# Machine-learning estimates for materials that may not exist

Formula  Functional  Remark  per-atom formation energy [eV/atom]
amorphous Si₀.₉₂Sc₀.₀₈O₁.₄₀₁N₀.₃₇₂  ML-r²SCAN  a learned potential made the glass  -2.49
amorphous Sr₀.₆₆Si₀.₂₇Y₀.₀₇O₀.₉₃₃N₀.₂₄₈  ML-r²SCAN  a learned potential made the glass  -2.65
amorphous Bi₉Si₆Te₇₄Se₁₁  ML-r²SCAN+D3  a learned potential made the glass  0.01
amorphous Sb16Si10Se74  ML-r²SCAN+D3  a learned potential made the glass  -0.15
amorphous As₃₂In₁₀Si₉Ge₃₇Te₁₂  ML-r²SCAN+D3  a learned potential made the glass  -0.05
amorphous Y57Si23Ta20 oxynitride with 35% N  ML-r²SCAN  a learned potential made the glass  -2.70
amorphous 28.3Y₂O₃–36.2SiO₂–16.7Al₂O₃–18.8TiO₂ (mol%)  ML-r²SCAN  a learned potential made the glass  -3.36
amorphous As₃₀Ge₃Te₆₇  ML-r²SCAN+D3  a learned potential made the glass  0.12